Estimates, from a fitted model

In0.88Pt1.12 displays an ML-estimated hardness H of 5.7 gigapascals.